Formula  Symmetry  System  Theory  Ionization energy [eV]
InSc3Se6(11-20) surface  No. 146  -  ML-r2SCAN+D4  6.15
PbSi3C4(111) surface  No. 215  -  ML-DFT (r2SCAN)  4.75
AlSr2O5(010) surface  No. 33  -  ML-DFT (r2SCAN)  4.11
PtLa6Ga2O8  Fm-3m  (111) surface  ML-DFT (r2SCAN)  3.24
Ca6SnO8  Fm-3m  (110) surface  ML-r2SCAN+rVV10  4.09
ordered Si0.5Ge0.5O2(010) surface  No. 65  -  ML-r2SCAN+U  8.19
MgHfN2  R-3m  (10-11) surface  ML-DFT (r2SCAN)  4.32
ZrZnLu3N5(10-1) surface  No. 8  -  ML-DFT (r2SCAN)  3.68
ZnK3C4N5(10-14) surface  No. 161  -  ML-r2SCAN+rVV10  5.18
C4H14CdCl2N2O5S  P21  (001) surface  ML-DFT (r2SCAN)  6.91
YOF (yttrium oxyfluoride)  No. 216  (100) surface plane  ML-DFT (r2SCAN)  5.95
ordered SnSe1.5S0.5(100) surface  No. 2  -  ML-DFT (r2SCAN)  6.29